# Output of a DFT surrogate for materials that may not exist

ML-r2SCAN with HSE06's shift run on glassy Al₀.₆₂Si₀.₁₆Hf₀.₁₃La₀.₀₉O₁.₁₃₆N₀.₃₃₉ (remark: a learned potential made the glass; this method failed a lab check) finished: predicted Tauc gap = 4.87 eV